Surrogate-model predictions

the iridium (001)–Al$_{2}$SiO$_{5}$ (001) interface was studied in estimated r²SCAN+rVV10 (remark: this method failed a lab check: a work of adhesion's change between two substrates), where its work of separation equals 1.28 J/m2.
Within estimated r²SCAN+rVV10, the BaNb$_{7}$O$_{9}$ (001)/BaMoO$_{3}$ (100) interface is found to have a work of separation of 2.89 J/m2.